Values estimated by a neural network for known or invented materials.

We ran ML-DFT-r2SCAN on AlRh on amorphous ZrO2 (remark: a learned potential made the glass) and found that its unrelaxed W_ad is 2.08 J m⁻². When the amorphous HfSiO₄/Re₃Pt interface is calculated with ML-DFT-r2SCAN (remark: a learned potential made the glass), the unrelaxed W_ad is 1.15 J m⁻². When NiTa on amorphous ZrO2 with 2 O/nm² between them is calculated with ML-DFT-r2SCAN (remark: a learned potential made the glass), the unrelaxed W_ad is 3.50 J m⁻². We ran ML-DFT-r2SCAN on the amorphous ZrO₂/Mg₃Zn interface (remark: a learned potential made the glass) and found that its unrelaxed W_ad is 1.94 J m⁻². When the amorphous ZrO₂/crystalline Mn₃TaN₄ interface is calculated with ML-DFT-r2SCAN (remark: a learned potential made the glass), the unrelaxed W_ad is 2.05 J m⁻². When HfMo on amorphous HfO2 with 4.5 O/nm² between them is calculated with ML-DFT-r2SCAN (remark: a learned potential made the glass), the unrelaxed W_ad is 3.73 J m⁻². When the amorphous Al₂O₃/crystalline Nb₃MoC₄ interface is calculated with ML-DFT-r2SCAN (remark: a learned potential made the glass), the unrelaxed W_ad is 1.07 J m⁻². We ran ML-DFT-r2SCAN on the amorphous SiO₂/ReNb interface (remark: a learned potential made the glass) and found that its unrelaxed W_ad is 2.14 J m⁻². We ran ML-DFT-r2SCAN on the amorphous ZrO₂/crystalline Tc interface (remark: a learned potential made the glass) and found that its unrelaxed W_ad is 2.41 J m⁻². When the amorphous Al₂O₃/largely disordered SrTi interface is calculated with ML-DFT-r2SCAN (remark: a learned potential made the glass), the unrelaxed W_ad is 3.44 J m⁻². When crystalline WTi on amorphous HfSiO4 with 7 O/nm² between them is calculated with ML-DFT-r2SCAN (remark: a learned potential made the glass), the unrelaxed W_ad is 1.86 J m⁻². We ran ML-DFT-r2SCAN on the amorphous HfO₂/NbSb interface (remark: a learned potential made the glass) and found that its unrelaxed W_ad is 0.46 J m⁻².